Estimated by a model fitted to DFT

monoclinic HfO2 [P21/c], B_Hf-Na_Hf pair | ML-estimated HSE06 | binding energy at E_F = the host's own trapped hole's level 0.91 eV
θ-Al2O3, nearest-neighbour configuration of Si occupying one Al site and S on the O sublattice | ML-HSE06 (remark: shallow levels aren't counted) | thermodynamic +1/-1 level above the valence band 5.91 eV
4H-SiC, S substituting for C next to a Be interstitial | ML-predicted HSE06 | binding energy (positive if they attract) (S_C(+1) + Be_i(0) → S_C–Be_i(+1)) 0.63 eV